# Machine-learning estimates

[ML-r2SCAN+rVV10] amorphous Y45Al32B23 oxynitride with 17% N (remark: a learned potential made the glass): Young's modulus of elasticity = 109 GPa
[ML-DFT-r2SCAN] a-Ni62Zr26Mo12 (at.%) (remark: a learned potential made the glass; the modulus is about 15% above a fully relaxed glass's): Young's modulus of elasticity = 115 GPa
[ML-r2SCAN+rVV10] glassy Hf0.56Si0.28Nb0.16O1.219N0.574 (remark: a learned potential made the glass): Young's modulus of elasticity = 141 GPa
[ML-r2SCAN+rVV10] amorphous Sn53In47 oxide (remark: a learned potential made the glass): Young's modulus of elasticity = 119 GPa
[ML-r2SCAN+rVV10] glassy (TeO2)0.8(TiO2)0.2 (remark: a learned potential made the glass): Young's modulus of elasticity = 51.3 GPa
[ML-r2SCAN+rVV10] glassy (SnO2)0.74(ZrO2)0.23(ZnO)0.03 (remark: a learned potential made the glass): Young's modulus of elasticity = 129 GPa
[ML-DFT-r2SCAN] a-Fe87Y6B7 (at.%) (remark: a learned potential made the glass; the modulus is about 15% above a fully relaxed glass's): Young's modulus of elasticity = 127 GPa
[ML-r2SCAN+rVV10] a-Ti87Ta13 (at.%, ρ = 2.255 g/cm³) (remark: a learned potential made the glass): Young's modulus of elasticity = 95 GPa
[ML-r2SCAN+rVV10] glassy Ge40As39Se21 (at.%) (remark: a learned potential made the glass): Young's modulus of elasticity = 40.4 GPa
[ML-DFT-r2SCAN] a-Zr53Co44Ni3 (at.%) (remark: a learned potential made the glass; the modulus is about 15% above a fully relaxed glass's): Young's modulus of elasticity = 87 GPa
[ML-r2SCAN+rVV10] glassy Si0.58Te0.15Sr0.15B0.12O1.131N0.44 (remark: a learned potential made the glass): Young's modulus of elasticity = 75 GPa
[ML-r2SCAN+rVV10] amorphous In84La16 oxide (remark: a learned potential made the glass): Young's modulus of elasticity = 100 GPa
[ML-r2SCAN+rVV10] amorphous Zn53W25Ge22 oxide (remark: a learned potential made the glass): Young's modulus of elasticity = 62 GPa
[ML-r2SCAN+rVV10] amorphous Sr46Si32Al22 oxide (remark: a learned potential made the glass): Young's modulus of elasticity = 68 GPa
[ML-DFT-r2SCAN] a-Fe50Co15B27C8 (at.%) (remark: a learned potential made the glass; the modulus is about 15% above a fully relaxed glass's): Young's modulus of elasticity = 206 GPa
[ML-r2SCAN+rVV10] amorphous Ta11Te41As28Se20 (remark: a learned potential made the glass): Young's modulus of elasticity = 21.4 GPa
[ML-r2SCAN+rVV10] glassy Si0.68Al0.18Ca0.14O0.742N0.685 (remark: a learned potential made the glass): Young's modulus of elasticity = 145 GPa
[ML-r2SCAN+rVV10] glassy Al0.54B0.36Mg0.1O0.346N0.736 (remark: a learned potential made the glass): Young's modulus of elasticity = 173 GPa
[ML-r2SCAN+rVV10] glassy Al0.41Si0.35Zr0.24O1.032N0.508 (remark: a learned potential made the glass): Young's modulus of elasticity = 149 GPa
[ML-r2SCAN+rVV10] glassy Ge22As34Se25S19 (at.%) (remark: a learned potential made the glass): Young's modulus of elasticity = 22.5 GPa
[ML-r2SCAN+rVV10] non-crystalline barium germanium boron oxide (Ge/(Ba+Ge+B) = 0.3, B/(Ba+Ge+B) = 0.07) (remark: a learned potential made the glass): Young's modulus of elasticity = 43.8 GPa
[ML-r2SCAN+rVV10] glassy (HfO2)0.718(SrO)0.256(Lu2O3)0.026 (remark: a learned potential made the glass): Young's modulus of elasticity = 112 GPa
[ML-r2SCAN+rVV10] amorphous Hf69Al19Ti12 oxide (remark: a learned potential made the glass): Young's modulus of elasticity = 149 GPa
[ML-r2SCAN+rVV10] glassy Sn15Ge25Te15S45 (at.%) (remark: a learned potential made the glass): Young's modulus of elasticity = 24.3 GPa